Machine-learning estimates, not calculations

rutile GeO2, germanium vacancy defect complexed with the beryllium interstitial (Vac_Ge–Be_i); ML-predicted HSE06 hybrid DFT; binding energy (positive if they attract) (Fermi level at mid-gap) 5.1 eV
tetragonal SrTiO3 in I4/mcm, Al on Ti's site next to interstitial vanadium (V, which isn't a vacancy); estimated HSE06 hybrid DFT; binding energy (positive if they attract) (Fermi level at mid-gap) 0.47 eV